Surrogate-model predictions

| crystal | method | remark | work of separation W<sub>sep</sub> [J/m2] |
|---|---|---|---|
| Nb<sub>5</sub>N<sub>6</sub>(0001)/tetragonal HfO<sub>2</sub>(100) interface | surrogate r2SCAN+rVV10 | this method failed a lab check: work of separation | 2.1 |
| TaAs(103)/Ac(111) interface | surrogate r2SCAN+rVV10 | - | 2.44 |
| TiN(001) deposited on Sr-terminated SrMoO<sub>3</sub>(001) (cubic perovskite type) | surrogate r2SCAN+rVV10 | this method has passed no lab check, and failed one on pairs that react | 0.91 |
| Nb(110) deposited on B-terminated TiB<sub>2</sub>(0001) (aluminium diboride type) | surrogate r2SCAN+rVV10 | this method has passed no lab check, and failed one on pairs that react | 6.96 |
| Ni<sub>3</sub>Ge(100)/SrCaSn(100) interface | surrogate r2SCAN+rVV10 | this method failed a lab check: work of separation | 1.9 |
| Cu<sub>3</sub>TaTe<sub>4</sub>(110)/GaAs(110) interface | surrogate r2SCAN+rVV10 | - | 0.72 |
| R-3 CaPtF6(01-12) on Cm ScAl3N4(010) [wurtzite (11-20)] | surrogate r2SCAN+rVV10 | - | 2 |
| Pd<sub>7</sub>Se<sub>4</sub>(100)/tetragonal HfO<sub>2</sub>(001) interface | surrogate r2SCAN+rVV10 | this method failed a lab check: work of separation | 0.86 |
| Mo<sub>5</sub>Si<sub>3</sub>(101)/Zn<sub>2</sub>PN<sub>3</sub>(100) interface | surrogate r2SCAN+rVV10 | this method failed a lab check: work of separation | 2.32 |
| P4132 Mo3Al2C(100) on P4/mmm TiAlN2(001) [rock salt (100)] | surrogate r2SCAN+rVV10 | - | 3.85 |
| Fm-3m Cu(100) on I41/amd CaCrO4(110) | surrogate r2SCAN+rVV10 | this method failed a lab check: work of separation | 0.9 |
| Fm-3m YN(100) on Pca21 ZrO2(100) | surrogate r2SCAN+rVV10 | - | 1.78 |
| ScSi(010)/Ba<sub>2</sub>ZnBi<sub>2</sub>(011) interface | surrogate r2SCAN+rVV10 | this method failed a lab check: work of separation | 1.03 |
| P4/mmm MnGa(001) on Im-3m Ta(110) | surrogate r2SCAN+rVV10 | - | 4.7 |
| ScRh<sub>3</sub>(111)/HfIr<sub>3</sub>(111) interface | surrogate r2SCAN+rVV10 | - | 5.43 |
| TiC(100)/LaRh<sub>2</sub>(110) interface | surrogate r2SCAN+rVV10 | - | 2.7 |
| Li(110) on MgTiO3(10−14) (ilmenite structure) | surrogate r2SCAN+rVV10 | this method failed a lab check: a work of adhesion's change between two substrates | 1.29 |
| I4/mmm Y2BiO2(103) on Pnma Nb2C(201) | surrogate r2SCAN+rVV10 | - | 2.16 |
| Pca21 ZrO2(210) on Pca21 HfO2(210) | surrogate r2SCAN+rVV10 | - | 2.37 |
| Pmc21 AlGaN2(010) [wurtzite (10-10)] on I-42d MgSiAs2(100) | surrogate r2SCAN+rVV10 | - | 1.77 |
| PrB<sub>6</sub>(111)/ThIr<sub>5</sub>(0001) interface | surrogate r2SCAN+rVV10 | - | 3.85 |
| P63/mmc Zr(10-10) on I-42d CuAlSe2(101) | surrogate r2SCAN+rVV10 | this method failed a lab check: work of separation | 2.27 |
| Ir<sub>4</sub>Si<sub>5</sub>(10-1)/Mg(10-10) interface | surrogate r2SCAN+rVV10 | - | 2.19 |
| LiPb(11-20)/Pt<sub>2</sub>Si(100) interface | surrogate r2SCAN+rVV10 | - | 1.9 |